Estimated by a model fitted to DFT

crystal	functional	remark	result
RbAlF4(100)/GdNbO4(110) stack	ML-estimated r2SCAN+rVV10	-	interface separation energy 1.1 J/m²
monoclinic MoO2(010)/CaAg(010) stack	ML-estimated r2SCAN+rVV10	-	interface separation energy 2.07 J/m²
Pt2Si(101)/RbNdO2(10-14) stack	ML-estimated r2SCAN+rVV10	this method failed a lab check: work of separation	interface separation energy 1.08 J/m²
Be(0001)/CaCN2(01-12) stack	ML-estimated r2SCAN+rVV10	this method failed a lab check: work of separation	interface separation energy 0.72 J/m²
YNiSb(110)/LuVO4(100) stack	ML-estimated r2SCAN+rVV10	-	interface separation energy 1.48 J/m²
Zn(0001) on Ta3N5(011) (pseudobrookite structure)	ML-estimated r2SCAN+rVV10	this method failed its lab check	work of interfacial separation per unit area 0.96 J/m²
MnTe(0001)/PtS2(0001) stack	ML-estimated r2SCAN+rVV10	-	interface separation energy 0.24 J/m²
BaAg5(10-10)/LaCd(100) stack	ML-estimated r2SCAN+rVV10	-	interface separation energy 1.98 J/m²